Values estimated by a neural network for materials that may not exist:

La₈Mn₁₆Ir₂₁Pt₃ intermetallic (Cc)
functional: ML-r2SCAN
modulus of elasticity in shear: 66 GPa

Cd₅OSe₄ (I4̄m2)
functional: ML-GW (G₀W₀@r2SCAN)
estimated electronic band gap: 1.29 eV

Ti₈Al₂₄In₅Pd₃ intermetallic (P1)
functional: ML-r2SCAN
ΔEf: -0.36 eV atom⁻¹

ZrScY₂O₅N (P31m)
functional: ML-PBEsol
estimated electronic band gap: 2.62 eV

C₈H₁₂Ag₂FeN₄O₂S₂ (P2₁/c)
functional: ML-r2SCAN+rVV10
incompressibility: 21.2 GPa

BAsO₄ (I4̄)
functional: ML-r2SCAN+rVV10
static dielectric constant κ: 5.48

TiRh₃ contact on InAlP₂(110)
functional: ML-r2SCAN with HSE06 band edges
remark: this method failed a lab check
n-SBH: 1.08 eV

P42/mnm TaO2(100) on Fm-3m PbSe(110)
functional: ML-r2SCAN+rVV10
remark: this method failed a lab check
work of separation (WoS): 0.64 J/m^2

cubic vanadium dihydride (111)/cubic lead sulfide (110) Schottky contact
functional: ML-r2SCAN+rVV10 with HSE06 band edges
remark: this method failed a lab check
n-SBH: -0.32 eV

TaPt₆Ni intermetallic (P4/mmm)
functional: ML-r2SCAN
estimated electronic band gap: 0.00 eV

silver scandium fluoride Ag₅Sc₂F₁₂ (C2/m)
functional: ML-HSE06
estimated electronic band gap: 1.78 eV

ScGaBr4 (P21212)
functional: ML-HSE06
estimated electronic band gap: 2.99 eV

Ca₅Al₁₁Rh₂W₂ intermetallic (F4̄3m), (111) slab
functional: ML-r2SCAN
work function Φ: 3.11 eV

Hf₂SiAs₃(001) slab (P4̄m2)
functional: ML-r2SCAN
E_ads(S) from r2SCAN: -0.58 eV

Ni₅AuGa₄ intermetallic (P4/mmm), (111) slab
functional: ML-r2SCAN
E_surf: 1.42 J/m^2

Al₀.₈₁₂₅In₀.₁₈₇₅P/Al₀.₅₆₂₅Ga₀.₄₃₇₅P interface, coherently strained to (001)-oriented InP
functional: ML-HSE06+SOC
remark: this method failed a lab check
conduction band offset of Ga₀.₄₃₇₅Al₀.₅₆₂₅P with respect to In₀.₁₈₇₅Al₀.₈₁₂₅P: -0.04 eV